ML-r2SCAN meta-GGA gives RuCu2O5 (space group P2_1/c) a formation energy of -0.8 eV per atom.
ML-r2SCAN+rVV10 with HSE06 band edges gives a ZrPtGe(100) [Pnma]/K2SiF6(111) [Fm-3m] stack (remark: this method failed a lab check) an electron barrier of 1.9 eV.
ML-HSE06 hybrid DFT predicts that ZrHSeCl (space group R3m) has a predicted band gap of 2.6 eV.
ML-r2SCAN meta-GGA gives CuZr2GeB3(010) (space group Cmcm) a work function of 4.6 eV.
ML-r2SCAN and r2SCAN+rVV10 gives Ga4BN5 (space group P-4m2) an electronic permittivity of 5.3.
ML-r2SCAN meta-GGA gives GaSn3B8(10-11) (space group P6/mmm) a work function of 4.4 eV.
ML-HSE06 hybrid DFT gives InLaTeO6(10-12) (space group P-31c) (from the bulk band edges) an ionization potential of 8.2 eV.
ML-r2SCAN meta-GGA predicts that S-doped Ni at 450 K has a free energy of segregation to grain boundaries of -1.3 eV.
ML-r2SCAN with HSE06 band edges predicts that CdS(0001) contacted by TaPd3 (remark: this method failed a lab check) has an electron barrier of 0.1 eV.
ML-HSEsol predicts that RuY11F36 (space group P1) has a formation energy of -3.9 eV per atom.
ML-r2SCAN with hybrid band edges gives the amorphous Be0.8Pr0.2O1.1/SiGe3 interface (remark: a learned potential made the glass; this method failed a lab check; 4f levels left out) an electron barrier of 3.1 eV.
ML-r2SCAN+rVV10 predicts that W0.66Ba0.34O1.28N0.69 glass (remark: a learned potential made the glass) has a Young's modulus of 54 GPa.